Estimates for ideal, clean interfaces

According to surrogate r2SCAN+rVV10, a film of barium molybdate (112) on gadolinium orthogallate (100) has a W$_{sep}$ of 1.36 J m⁻². At the surrogate r2SCAN+rVV10 level, Pm-3m ScAl3(111) on P63/mmc La(0001) shows a W$_{sep}$ of 2.06 J m⁻². At the surrogate r2SCAN+rVV10 level, a film of lanthanum lutetium oxide (100) on orthorhombic strontium zirconate (001) shows a W$_{sep}$ of 2.81 J m⁻². At the surrogate r2SCAN+rVV10 level, a film of InGaAs$_2$ (100) [zincblende (110)] on InGaO$_3$ (0001) shows a W$_{sep}$ of 1.33 J m⁻². According to surrogate r2SCAN+rVV10, a film of Y$_2$BiO$_2$ (001) on zirconium monotelluride (10$\bar{1}$0) has a W$_{sep}$ of 2.24 J m⁻². According to surrogate r2SCAN+rVV10, a film of copper diselenide (101) on rhodium (100) has a W$_{sep}$ of 2.71 J m⁻². At the surrogate r2SCAN+rVV10 level, a film of AuSn (10$\bar{1}$0) on Co$_2$FeAl (100) shows a W$_{sep}$ of 2.88 J m⁻². According to surrogate r2SCAN+rVV10, a film of tetragonal molybdenum dioxide (101) on PdCoO$_2$ (01$\bar{1}$5) has a W$_{sep}$ of 2.03 J m⁻². According to surrogate r2SCAN+rVV10, P6/mmm ThNi2(0001) on P63/mmc La(0001) has a W$_{sep}$ of 3.35 J m⁻². According to surrogate r2SCAN+rVV10, a film of palladium (110) on ε-GaSe (0001) (remark: this method failed a lab check: work of separation) has a W$_{sep}$ of 1.15 J m⁻². At the surrogate r2SCAN+rVV10 level, a film of CuAu (110) on Ni$_3$Sn$_4$ (20$\bar{1}$) shows a W$_{sep}$ of 2.23 J m⁻². At the surrogate r2SCAN+rVV10 level, a film of zinc (10$\bar{1}$0) on Ag$_2$BaGeS$_4$ (110) (remark: this method failed a lab check: work of separation) shows a W$_{sep}$ of 0.98 J m⁻².